Surrogate-model predictions

According to ML-r2SCAN+rVV10, tetragonal Ti$_4$O$_5$ (101) deposited on orthorhombic SrY$_2$O$_4$ (100) (remark: this method failed a lab check: work of separation) has a work of separation per unit area of 1.74 J m-2.

According to ML-r2SCAN+rVV10, Fd-3m TiW(111) [bcc (111)] on P21/c Pd7Se2(001) has a work of separation per unit area of 5.08 J m-2.

At the ML-r2SCAN+rVV10 level, hexagonal Lu (0001) deposited on trigonal SrMg$_2$Sb$_2$ (0001) (remark: this method failed a lab check: work of separation) shows a work of separation per unit area of 1.51 J m-2.

At the ML-r2SCAN+rVV10 level, cubic YbHg (110) deposited on tetragonal CuInSe$_2$ (101) (remark: this method failed a lab check: work of separation) shows a work of separation per unit area of 1.79 J m-2.

At the ML-r2SCAN+rVV10 level, P3112 V6C5(0001) on Cmcm ZrSi2(010) shows a work of separation per unit area of 4.44 J m-2.

According to ML-r2SCAN+rVV10, hexagonal Mg (0001) deposited on cubic Mo (100) has a work of separation per unit area of 2.68 J m-2.

According to ML-r2SCAN+rVV10, cubic AlP (100) deposited on hexagonal ZnO (11-20) has a work of separation per unit area of 2.67 J m-2.

According to ML-r2SCAN+rVV10, a Sr (001)/RuO$_2$ (110) (rutile structure) stack (remark: this method has passed no lab check, and failed one on pairs that react) has an interface separation energy of 3.22 J m-2.

According to ML-r2SCAN+rVV10, cubic Pt (100) deposited on orthorhombic YGe (010) has a work of separation per unit area of 4.09 J m-2.

According to ML-r2SCAN+rVV10, P-421c Pd4Se(100) on P4/mmm Ca3BN3(110) (remark: this method failed a lab check: work of separation) has a work of separation per unit area of 1.97 J m-2.

According to ML-r2SCAN+rVV10, tetragonal Ca$_4$Bi$_2$O (001) deposited on orthorhombic Si$_2$CN$_4$ (100) has a work of separation per unit area of 0.95 J m-2.

According to ML-r2SCAN+rVV10, I4/mmm WSi2(001) on Fm-3m PmPo(100) has a work of separation per unit area of 2.05 J m-2.